Surrogate-model predictions

- P-3m1 Ta2C(10-10) on Fm-3m Ag(110): ML-predicted r2SCAN+rVV10 interface separation energy 3.1 J m-2
- cubic Pd3Sn(100)/orthorhombic PbBr2(001): ML-predicted r2SCAN+rVV10 (remark: this method failed a lab check: work of separation) interface separation energy 1.1 J m-2
- orthorhombic FeB(110)/fcc Pt(100): ML-predicted r2SCAN+rVV10 interface separation energy 4.4 J m-2
- SnSe(100) [Pnma]/rhombohedral RbErS2(0001): ML-predicted r2SCAN+rVV10 interface separation energy 0.2 J m-2
- Cmcm Y3Ge4(001) on Im-3m Nb(110): ML-predicted r2SCAN+rVV10 interface separation energy 3 J m-2
- α-Ti3SiC2(0001)/monoclinic Co2Al9(101): ML-predicted r2SCAN+rVV10 interface separation energy 4.1 J m-2
- antiperovskite K3OI(110)/fergusonite NdNbO4(22-1): ML-predicted r2SCAN+rVV10 interface separation energy 0.3 J m-2
- trigonal BaZnO2(01-12)/chalcopyrite MgGeAs2(001): ML-predicted r2SCAN+rVV10 interface separation energy 1.3 J m-2
- tetragonal PrOI(001)/tetragonal Cu2ZnGeSe4(001): ML-predicted r2SCAN+rVV10 interface separation energy 0.3 J m-2
- cubic ScSb(100)/hexagonal YCuO2(11-20): ML-predicted r2SCAN+rVV10 (remark: this method failed a lab check: work of separation) interface separation energy 1.1 J m-2
- P6222 TaGe2(10-10) on R-3m KLuS2(10-14): ML-predicted r2SCAN+rVV10 (remark: this method failed a lab check: work of separation) interface separation energy 1 J m-2
- cuprite Cu2O(110)/rhombohedral InF3(01-12): ML-predicted r2SCAN+rVV10 interface separation energy 0.7 J m-2
- orthorhombic NiSi(001)/tetragonal Sr4As2O(101): ML-predicted r2SCAN+rVV10 (remark: this method failed a lab check: work of separation) interface separation energy 1.3 J m-2
- cubic ScSe(100)/A15 Nb3Te(100): ML-predicted r2SCAN+rVV10 interface separation energy 1.9 J m-2
- cubic ZnGa2O4(111)/rhombohedral Ba2BiSbO6(0001): ML-predicted r2SCAN+rVV10 interface separation energy 2.5 J m-2
- tetragonal Mo5Si3(101)/tetragonal W5Si3(101): ML-predicted r2SCAN+rVV10 interface separation energy 6.1 J m-2
- I4/mcm Hf2Si(211) on Pm-3m Sc3InN(111): ML-predicted r2SCAN+rVV10 interface separation energy 3 J m-2
- Fm-3m Ni(111) on R3m InSe(0001): ML-predicted r2SCAN+rVV10 (remark: this method failed a lab check: work of separation) interface separation energy 1.1 J m-2
- bcc W(100)/tetragonal W2B(211): ML-predicted r2SCAN+rVV10 interface separation energy 5.9 J m-2
- orthorhombic Cu3Sn(001)/tetragonal Ba2ZrO4(001): ML-predicted r2SCAN+rVV10 (remark: this method failed a lab check: work of separation) interface separation energy 1 J m-2
- R-3m SrSn2As2(0001) on F-43m InP(111)A: ML-predicted r2SCAN+rVV10 (remark: this method failed a lab check: work of separation) interface separation energy 0.9 J m-2
- hexagonal Sr(10-11)/hexagonal Ni3N(0001): ML-predicted r2SCAN+rVV10 interface separation energy 3.1 J m-2
- Fm-3m LiI(111) on Fdd2 Ag2O3(110): ML-predicted r2SCAN+rVV10 interface separation energy 1.4 J m-2
- AlB2-type YSi2(11-20)/orthorhombic LaRh(001): ML-predicted r2SCAN+rVV10 interface separation energy 2.3 J m-2
- hexagonal Ti2AlC(0001)/cubic HoTl(111): ML-predicted r2SCAN+rVV10 interface separation energy 2.9 J m-2
- tetragonal Nb5Si3(101)/hexagonal V2AlC(0001): ML-predicted r2SCAN+rVV10 interface separation energy 4.9 J m-2
- antiperovskite Ti3AlN(110)/orthorhombic KO(110): ML-predicted r2SCAN+rVV10 (remark: this method failed a lab check: work of separation) interface separation energy 3.3 J m-2
- cubic NbO(100)/cubic LaSn3(100): ML-predicted r2SCAN+rVV10 interface separation energy 2.7 J m-2
- cubic V3Ge(100)/fcc Pt(110): ML-predicted r2SCAN+rVV10 interface separation energy 5.6 J m-2
- B27-TiB(101)/monoclinic As2S3(010): ML-predicted r2SCAN+rVV10 (remark: this method failed a lab check: work of separation) interface separation energy 3.8 J m-2
- cubic IrP3(100)/cubic AgBr(100): ML-predicted r2SCAN+rVV10 interface separation energy 0.7 J m-2
- monoclinic TaAs2(10-1)/β′-TaRu(101): ML-predicted r2SCAN+rVV10 interface separation energy 2.7 J m-2